Estimated by a model fitted to DFT

silicon, nearest-neighbour configuration of a single Ni interstitial and a single C interstitial; ML-HSE06; binding energy of the complex formed via C_i(+1) + Ni_i(0) → C_i–Ni_i(+1) 0.73 eV
monoclinic HfO2, Si on O's site next to a vacancy of Hf; ML-predicted HSE06; fixed-charge binding energy (q = +4) 8 eV
4H-SiC [P63mc], Bi_Si-I_C complex; surrogate HSE06; binding energy (positive if they attract) (Bi_Si(-1) + I_C(+1) → Bi_Si–I_C(0)) 1.16 eV
sapphire (Al2O3), first-neighbour pair formed by Nb occupying one Al site and Fe substituting for Al; surrogate HSE06; binding energy for Fe_Al(-1) + Nb_Al(0) → Fe_Al–Nb_Al(-1) 0.54 eV
wurtzite GaN [P63mc], nearest-neighbor pair of a N_i interstitial and fluorine in place of one nitrogen atom; estimated HSE06; pair binding energy at total charge +1 3.03 eV
CuAu-I ordered InGaAs2 [P-4m2], C_As-F_i complex, an ordered alloy; ML-estimated HSE06; energy gain upon C_As(-1) + F_i(+1) → C_As–F_i(0) 0.91 eV
zinc-blende SiGe, complex of a Ni atom occupying a Ge site and Sn substituting for Ge, an ordered alloy; surrogate HSE06; binding energy for all-neutral constituents 0.15 eV
monoclinic ZrO2, Ag_Zr-Ti_Zr pair; ML-predicted HSE06; energy released by the reaction Ag_Zr(-2) + Ti_Zr(0) → Ag_Zr–Ti_Zr(-2) 0.41 eV